Compound & Theory & Remark & Threshold-voltage change (ΔV_TH) [V] \\
\hline
amorphous SiO2/HfO2 with an oxide layer of 50% Ag and 50% Ca & ML-DFT (r2SCAN) & a learned potential made the glass; this method failed a lab check; the HfO2 is largely crystalline & -1.03 \\